Calculated results with some random noise added

When As migration by the interstitial mechanism in BN (F-43m) (zinc-blende, charge +5) is calculated with approximate r2SCAN (remark: In r2SCAN a form with the displaced host atom further from the guest, or the host further rearranged, lies up to 1.0 eV below the lowest compact form), the migration barrier (in all three dimensions) is 7.05 eV. We ran approximate HSE06 on N on C's site next to P on Si's site in 3C-SiC (F-43m) and found that its binding energy (Fermi level at mid-gap) is -1.01 eV.